Neither calculated nor measured, every value below is a machine-learned model's estimate of what the named method would find. Some random noise has been added.

What does ML-estimated HSE06 give for the incremental binding energy (separate cluster and interstitial minus the combined complex, all neutral) of diamond-cubic Ge (Fd-3m) containing an interstitial Pt atom attached to the In3V cluster? about 2.2 eV.
Modelling the Ba–vacancy complex (Ba_W–Va_W) in 2H-Se₂W (#194) with ML-estimated HSE06, one finds that the E_b for neutral defects (positive if bound) is 1.45 eV.
For a system consisting of the ($\mathrm{Ca_{Si}}$ + $\mathrm{Cl_{Si}}$) complex in elemental silicon, the ML-estimated HSE06 binding energy (positive if they attract) (between neutral defects) is 3.6 eV.
Entry for a single Ga4V defect in α-germanium after capturing a single Al interstitial: ML-estimated HSE06 capture energy (drop in energy on adding one neutral interstitial to the neutral cluster) = 3.7 eV.
If ML-estimated HSE06 is used for Bi on Si's site next to interstitial Nb in diamond cubic Si (Fd-3m), the resulting binding energy (positive if they attract) (between neutral defects) is about 0.33 eV.
Modelling the interface between Cu (001) and SiO2 (101) (α-cristobalite structure) containing Cl impurities at 1.2e15 cm⁻² (remark: this method failed a lab check: a work of adhesion's change between two substrates) with ML-estimated r²SCAN+rVV10, one finds that the interfacial work of separation is 0.3 J/m².
Applied to B at an interstitial site sitting between the amorphous B0.9Hf0.1O1.55 film and the Si (100) surface (remark: an idealized interface; a learned potential made the glass), ML-estimated r2SCAN gives the interfacial segregation energy as about -1.21 eV.
Going by ML-estimated HSE06, the E<sub>bind</sub> for neutral defects (isolated defects minus complex) for the (Li<sub>Ce</sub>–Te<sub>O</sub>) defect complex in ceria (cerium dioxide) (Fm-3m) should be 4.4 eV.
For TiN (001) in contact with V2C (110) (ζ-Fe2N type) across an interface containing 5.5 Cl atoms per square nanometre (remark: not checked against measurements), we find the ML-estimated r2SCAN relaxed separation work (lower of the values for leaving the impurity on the film or on the substrate) to be 0.13 J/m².
